# Learned estimates of DFT results (not simulated directly)

We ran ML-DFT-HSE06 on lithium substituting for cadmium in ordered Cd₀.₇₅Zn₀.₂₅Te (P4̄3m) (remark: further charges may be stable) and found that its transition level ε(0/−) measured from the VBM is 0.06 eV. We ran ML-DFT-r2SCAN on SiScTiOx glass (Si:Sc:Ti = 47:35:18) (remark: a learned potential made the glass) and found that its energy of formation is -3.18 eV atom⁻¹. When P–Te glass (15 at.% P and 85 at.% Te) is calculated with ML-r2SCAN+rVV10 (remark: a learned potential made the glass), the E-modulus is 19.6 GPa. We ran ML-r2SCAN, averaged at 300 K, over all directions on Ge₂ReO₆ (C2) and found that its average hole effective mass is 5.4 m₀. We ran ML-r2SCAN+rVV10 on W(110) on BeO(11−20) (wurtzite structure) (remark: this method failed a lab check) and found that its interfacial work of separation is 1.14 J/m². We ran ML-DFT-r2SCAN on an amorphous SiO₂–HfO₂ dielectric stack incorporating a layer of Te–V–O with cation fractions of 50% Te and 50% V (remark: a learned potential made the glass; this method failed a lab check; the HfO2 is largely crystalline) and found that its threshold voltage shift is -0.665 V. We ran ML-DFT-r2SCAN on RhCu₂La₅ (I4/mcm) and found that its predicted band gap is 0.00 eV. We ran ML-r2SCAN with HSE06's shift on HfLaTiOx glass (Hf:La:Ti = 51:25:24) (remark: a learned potential made the glass; this method failed a lab check) and found that its predicted optical band gap E_g from the Tauc plot is 4.49 eV. We ran ML-DFT-r2SCAN on MgBiSbTeO₈ (C2) and found that its formation energy from the elements is -1.63 eV atom⁻¹. We ran ML-DFT-r2SCAN on a (111) slab of Ta₃TiN₆ (Ia3̄) and found that its workfunction is 4.37 eV. When ScGeNbO₆ (Pna2₁) is calculated with ML-r2SCAN, quasi-harmonic to first order, the average linear CTE at 300 K (r2SCAN) is 5.7 ppm/K. We ran ML-r2SCAN+rVV10 with HSE06 band edges on Co₂FeGa(111)/triclinic HfZrO₄(101) [baddeleyite (-101)], lattice match 2 (remark: this method failed a lab check) and found that its Schottky barrier to the conduction band is 1.57 eV. We ran ML-DFT-r2SCAN on paired Zn-on-Sn and Sn-on-Zn antisites in SnGaZn₂Ba (I4mm) (charge: 0) and found that its energy cost of swapping two nearby atoms is 0.43 eV. When Li₂SnO₆H₆ (P2₁/c) is calculated with ML-DFT-r2SCAN, the conduction-band effective mass is 0.51 m₀. When RuBiS (P21/c) is calculated with ML-HSE06+D3, the predicted band gap is 1.01 eV. We ran ML-DFT-r2SCAN on NiAu₃Si₈ (I4) and found that its r2SCAN plasma frequency is 3.88 eV. When a (0001) slab of NbScB₄ (P6/mmm) is calculated with an ML model of the study of adsorption in HSE06+D4 (starting from r2SCAN's structures), the ΔE_ads(CO) at the HSE06-D4 level is -2.97 eV. When iridium vacancy (V_Ir) diffusion in IrZr₂As (P2₁/m) (path: the easiest) is calculated with ML-r2SCAN on a learned potential's paths, the E_mig is 2.08 eV. When the junction between In₀.₇₅Al₀.₂₅As₀.₉₃₇₅P₀.₀₆₂₅ and Al₀.₁₈₇₅Ga₀.₈₁₂₅As₀.₈₁₂₅Sb₀.₁₈₇₅, pseudomorphic on GaSb(001) is calculated with ML-HSE06 + spin-orbit coupling (remark: this method failed a lab check), the barrier height for electrons going from the first layer to the second layer is 0.08 eV. We ran ML-DFT-r2SCAN on Mo₃BiCs₃O₁₂ (Pnma) and found that its conduction-band effective mass is 6.2 m₀. When the Hf impurity in Al at T = 800 K is calculated with ML-DFT-r2SCAN, the free energy change per solute atom on segregation from the bulk to grain boundaries is -0.32 eV. When the dilute limit of Mn doping in Se (R3̄m) is calculated with ML-r2SCAN+rVV10, the solution energy referenced to the solute's elemental chemical potential is -1.52 eV. We ran an ML model of a dielectric-dependent hybrid + spin-orbit coupling on the junction between SrSn₀.₂₅Ti₀.₇₅O₃ and KNbO₃, pseudomorphic on KTaO₃(001) (remark: this method failed a lab check) and found that its barrier height for holes going from the first layer to the second layer is -0.07 eV. When C₈F₈ (I4₁/a) is calculated with ML-r2SCAN+rVV10, the conduction-band effective mass is 1.73 m₀.